Li2Mn3C4 [C2/m], (010) surface by ML-DFT (r2SCAN) => electron work function 3.53 eV
Ca-La-Rh compound CaLaRh4 [#162], (0001)-oriented surface by ML-DFT (r2SCAN) => electron work function 2.52 eV
Y3Si4 [Immm], (011) surface by ML-DFT (r2SCAN) => electron work function 3.36 eV
Zr-Fe compound Zr2Fe [#2], (110)-oriented surface by ML-DFT (r2SCAN) => electron work function 3.47 eV
Ti-Nb-Cr-Ir compound TiNbCrIr [#146], (3-1-21)-oriented surface by ML-DFT (r2SCAN) => electron work function 3.85 eV
lanthanum antimonide La5Sb4 [#62], (101)-oriented surface by ML-r²SCAN+rVV10 => electron work function 3.29 eV
metallic lead [#166], (01-12)-oriented surface by ML-r²SCAN+rVV10 => electron work function 3.92 eV
Y-Rh-Sn compound YRh4Sn6 [#121], (001)-oriented surface by ML-DFT (r2SCAN) => electron work function 4.30 eV
Ir-Zn-Sn compound Ir5Zn8Sn3 [#166], (11-20)-oriented surface by ML-DFT (r2SCAN) => electron work function 4.54 eV
CuZr2S4 [Fd-3m], (310) surface by ML-DFT (r2SCAN) => electron work function 4.53 eV
Gd-Al-Ag-Pd compound Gd7AlAg15Pd2 [#10], (11-1)-oriented surface by ML-DFT (r2SCAN) => electron work function 3.61 eV
Ca-Al-Hg compound CaAlHg [#166], (0001)-oriented surface by ML-r²SCAN+rVV10 => electron work function 2.60 eV
barium iron silicide Ba2Fe3Si [#194], (21-30)-oriented surface by ML-r²SCAN+rVV10 => electron work function 2.29 eV
Sr [Fm-3m], (311) surface by ML-r²SCAN+rVV10 => electron work function 2.60 eV
Rh2CuSn3 [R-3m], (11-23) surface by ML-r²SCAN+rVV10 => electron work function 4.55 eV
Ca-Pd-Ag compound CaPd2Ag4 [#139], (116)-oriented surface by ML-DFT-PBEsol => electron work function 4.03 eV
Mg3InSn [P21/m], (100) surface by ML-DFT (r2SCAN) => electron work function 3.86 eV
V2FeB2 [P4/mbm], (201) surface by ML-DFT (r2SCAN) => electron work function 4.73 eV
scandium zirconium platinum oxide Sc2ZrPtO [#123], (211)-oriented surface by ML-r²SCAN+rVV10 => electron work function 3.25 eV
chromium zinc phosphide CrZn3P4 [#121], (102)-oriented surface by ML-r²SCAN+rVV10 => electron work function 5.14 eV
yttrium telluride YTe2 [#129], (111)-oriented surface by ML-r²SCAN+rVV10 => electron work function 4.57 eV
Ti5C4 [I4/m], (310) surface by ML-DFT (r2SCAN) => electron work function 3.88 eV
La-Ga-In compound LaGa4In3 [#136], (100)-oriented surface by ML-DFT (r2SCAN) => electron work function 3.97 eV
SrIrGe [P213], (100) surface by ML-RPBE => electron work function 3.18 eV